Output of a DFT surrogate for materials that may not exist (not calculations):

Interstitial Li (Li_i) in MoTlBrOF4 (P4/mbm) (in the growth limit that most favours this defect) was studied in ML-r²SCAN with HSE06 band edges (remark: further charges may be stable), where its formation energy with the Fermi level at midgap equals 0.36 eV. Within ML-r²SCAN with HSE06 band edges, the α-Ga2O3 (0001)/ZrSi interface (remark: this method failed a lab check) is found to have an electron injection barrier of 0.16 eV. Ca6SrNi2O9 (I4mm) was studied in ML-r²SCAN+U, where its predicted VBM–CBM gap equals 2.57 eV. Within ML-r2SCAN meta-GGA, In13SnTe2Rh3Se14 (P4/mmm) (remark: without LO-TO splitting) is found to have a highest-frequency Γ mode without LO–TO splitting of 213 cm^-1. F on Se's site in Sb2Se3 (C2/m) was studied in ML-HSE06 hybrid DFT (remark: further charges may be stable), where its (+/0) level relative to the valence band maximum equals 0.82 eV. Within ML-r2SCAN meta-GGA, the (0 0 1) surface plane of Zr2Hf2C3 (C2/m) is found to have a WF of 3.35 eV. Within ML-r²SCAN+rVV10, amorphous Se27Sn15As18Te40 (remark: a learned potential made the glass) is found to have a Young's modulus (Y) of 19.9 GPa. The neutral N vacancy (VN) in Hf2GaMgN2 (P63/mmc) (N-rich growth conditions) was studied in ML-DFT-LDA, where its defect formation energy equals 4.40 eV. Within ML-r²SCAN+rVV10, SnBi2Se4 (P3) is found to have a B0 of 31.1 GPa. In3W on a SiO2 substrate was studied in ML-r2SCAN meta-GGA (remark: a learned potential made the glass; this method failed a lab check), where its WF_eff equals 4.12 eV. Within ML-r2SCAN meta-GGA, the (100) surface of Pb5Fe2O12 (C2/m) is found to have a WF of 5.57 eV. Within ML-r2SCAN meta-GGA, ZrBaN2 (P4/nmm) is found to have an ε∞ of 6.81.